Learned estimates of DFT results for materials that may not exist (not calculations):

ML-r2SCAN meta-GGA predicts that Li$_3$BaP$_2$ (No. 12) (calculated at 300 K) has an isotopically pure lattice thermal conductivity of 1.99 W/(m K).
ML-r2SCAN+rVV10 gives Sb4SiS8 (F-43m) a mean electron mass of 0.40 electron masses.
ML-r2SCANh gives a neutral nitrogen vacancy in Zr$_2$Be$_8$Si$_{15}$N$_{28}$ (No. 42) (at the N-rich extreme) a defect formation energy of 4.10 eV.
ML-r2SCAN+rVV10 gives amorphous Ta$_{14.9}$Ga$_{7.9}$Ti$_{6.7}$Nb$_{2.2}$O$_{68.2}$ (remark: a learned potential made the glass) a density of 6.15 g/cm³.
ML-r2SCAN+rVV10 gives the Ag (111)/Ti-terminated aluminium diboride-type TiB$_2$ (0001) interface (remark: this method failed a lab check) a work of separation of 3.38 J/m².
ML-r2SCAN, quasi-harmonic to first order predicts that Cs2NaAlF6 (Fm-3m) has a mean linear thermal expansion at 300 K by r2SCAN of 27.1 10⁻⁶/K.
ML-r2SCAN meta-GGA predicts that Cs3Dy3CuAg (Pm-3m) has a shear modulus of 7.9 GPa.
ML-r2SCAN+rVV10 with HSE06 band edges predicts that Bi on Te's site in YAgTe2 (P-421m) (in the growth that favours it most) (remark: further charges may be stable) has a formation energy with Fermi level in mid gap of 1.35 eV.
an ML model of a dielectric-dependent hybrid with spin–orbit coupling gives the K$_{0.5}$Ag$_{0.5}$NbO$_3$/NaNbO$_3$ heterojunction on a (001) SrSnO$_3$ substrate (remark: this method failed a lab check) an electron barrier from the first layer into the second of 0.18 eV.
ML-r2SCAN+rVV10 gives a film of cubic GeTe (110) on WC (10-10) (remark: this method failed a lab check) a work of separation of 1.67 J/m².
ML-r2SCAN+rVV10 with HSE06 band edges gives the 1L-GaTe/CoSi$_2$ (111) interface (remark: this method failed a lab check) an electron barrier of 1.27 eV.
ML-r2SCAN meta-GGA gives the (100) face of HfTiV$_4$ (No. 216) a work function of 3.63 eV.
ML-HSE06 hybrid DFT gives the (10-17) surface of InAlO3 (R-3c) (from the bulk band edges) an ionization potential of 8.01 eV.
an ML model of a dielectric-dependent hybrid with spin–orbit coupling gives BaTi0.5Ge0.5O3/AgTaO3 on PbSnO3(001) (remark: this method failed a lab check) a hole barrier from the first layer into the second of -0.40 eV.
ML-r2SCAN meta-GGA predicts that Y4AlBi (P1) has an energy of formation of -0.51 eV per atom.
ML-HSE06 with spin–orbit coupling gives GaP0.6875Sb0.3125/Si0.875Ge0.125 on Si0.625Ge0.375(001) (remark: this method failed a lab check) a hole barrier from the first layer into the second of 0.47 eV.
ML-HSE06 hybrid DFT predicts that RbTl$_2$In$_3$F$_{12}$ (No. 11) has an electronic permittivity of 2.49.
an ML model of a dielectric-dependent hybrid with spin–orbit coupling gives the PbTiO$_3$/BaSnO$_3$ heterojunction on a (001) Ca$_{0.5}$Pb$_{0.5}$HfO$_3$ substrate (remark: this method failed a lab check) an electron barrier from the first layer into the second of -0.55 eV.
ML-r2SCAN meta-GGA gives the (010) surface of ScZrRu (Cmcm) a work function of 3.41 eV.
ML-r2SCAN+rVV10 predicts that a film of SrPd$_2$ (111) on trigonal La$_2$O$_3$ (0001) (remark: this method failed a lab check) has a work of separation of 0.99 J/m².
ML-r2SCAN+U predicts that a neutral Cr vacancy in Mg3CrO4 (Cmmm) (Cr-rich) has a defect formation energy of 0.42 eV.
ML-r2SCAN on a learned potential's paths gives Si migration by the interstitial mechanism in Hf7Sc3Al11Si4 (I-4m2) (path: the easiest) a migration barrier of 1.07 eV.
ML-r2SCAN with HSE06's shift gives amorphous Si$_{18.5}$B$_{13.1}$Ti$_{3.9}$O$_{64.5}$ (remark: a learned potential made the glass; this method failed a lab check) an estimated Tauc gap of 5.14 eV.
ML-r2SCAN+rVV10 with HSE06 band edges predicts that the 1L-ZrSe$_2$/Zr (0001) interface (remark: this method failed a lab check) has an electron barrier of 0.32 eV.